Estimates for ideal, clean interfaces

Q: What does surrogate r2SCAN+rVV10 give for Ca3SnO(110) with a PtCoO2(01-12) overlayer (remark: this method failed a lab check: work of separation)?
A: The work of separation is 1.59 J/m².

Q: What does surrogate r2SCAN+rVV10 give for P-3m1 PtSe2(0001) on P6/mmm MgB2(0001)?
A: The work of separation is 1.2 J/m².

Task: estimate the surrogate r2SCAN+rVV10 result for P63/mcm Ta5N6(0001) on P63mc MgTe(10-10) (remark: this method failed a lab check: work of separation).
Answer: work of separation 1.37 J/m²

Q: What does surrogate r2SCAN+rVV10 give for FeB-structured TiB(101) with a Ni(001) overlayer (remark: this method has passed no lab check, and failed one on pairs that react)?
A: The work of separation is 4.46 J/m².

Q: What does surrogate r2SCAN+rVV10 give for Mg2Si(110) with an AuSn4(010) overlayer (remark: this method failed a lab check: work of separation)?
A: The work of separation is 1.1 J/m².

Q: What does surrogate r2SCAN+rVV10 give for lithiophosphate-structured Li3PO4(110) with an Ag(111) overlayer (remark: this method failed a lab check: a work of adhesion's change between two substrates)?
A: The work of separation is 0.52 J/m².

Q: What does surrogate r2SCAN+rVV10 give for BaAgP(10-10) with a ScNiSb(110) overlayer?
A: The work of separation is 1.18 J/m².

Q: What does surrogate r2SCAN+rVV10 give for P6/mmm ThNi2(10-10) on P63mc MgTe(10-10) (remark: this method failed a lab check: work of separation)?
A: The work of separation is 1.58 J/m².